Crystal	Functional	Remark	Result
SiO2 (100) [I-42d]/Ca3GeO (001) [Pnma] interface	ML-r2SCAN+rVV10 with HSE06 band edges	-	conduction-band offset (SiO2 minus Ca3GeO) 1.15 eV
P-3m1 MgO2H2(0001) on P-3m1 SrMg2As2(0001), fit 3	ML-r2SCAN+rVV10 with HSE06 band edges	-	conduction-band offset (MgO2H2 minus SrMg2As2) 0.68 eV
Ag2BaGeS4 (001)/MgTa2O6 (100) interface	ML-r2SCAN+rVV10 with HSE06 band edges	-	conduction-band offset (Ag2BaGeS4 minus MgTa2O6) 0.34 eV
ScVO4 (110)/GdScO3 (110) interface	ML-r2SCAN+rVV10 with HSE06 band edges	4f levels left out	conduction-band offset (ScVO4 minus GdScO3) -3.12 eV
R-3 ScCl3(0001) on P-43m Cu3TaS4(110)	ML-r2SCAN+rVV10 with HSE06 band edges	-	conduction-band offset (ScCl3 minus Cu3TaS4) -1.23 eV
Fm-3m SrS(100) on Cmc21 Cs2Se3(010)	ML-r2SCAN+rVV10 with HSE06 band edges	-	conduction-band offset (SrS minus Cs2Se3) 1.25 eV
Bi2In4S9 (101)/BaO (100) interface	ML-r2SCAN+rVV10 with HSE06 band edges	-	conduction-band offset (Bi2In4S9 minus BaO) -1.00 eV
RbAu (110)/InP (110) interface	ML-r2SCAN+rVV10 with HSE06 band edges	-	conduction-band offset (RbAu minus InP) -0.62 eV